| crystal | space group | theory | λ at the reflectance dip [nm] |
|---|---|---|---|
| Co2Al2ScZr | No. 38 | ML-r2SCAN meta-GGA | 503 |
| Pt2PdSc | No. 123 | ML-r2SCAN meta-GGA | 654 |
| Ir4WMg3 | No. 47 | ML-r2SCAN meta-GGA | 603 |
| Lu2Mg2Cl7 | No. 12 | ML-r2SCAN meta-GGA | 543 |
| Zn5Mn2Y4DyCl | No. 123 | ML-r2SCAN meta-GGA | 515 |
| YMn2Ga3 | P6/mmm | ML-r2SCAN meta-GGA | 467 |
| NiSnAsPRh | No. 156 | ML-r2SCAN meta-GGA | 574 |
| Ti5Ge4 | No. 164 | ML-r2SCAN meta-GGA | 452 |
| BaAu3Al8 | R3m | ML-r2SCAN meta-GGA | 613 |
| Ni4Ru | No. 12 | ML-r2SCAN meta-GGA | 514 |
| PdNi3Mg3YLa4 | No. 44 | ML-r2SCAN meta-GGA | 502 |
| CoNiV6 | No. 186 | ML-r2SCAN meta-GGA | 436 |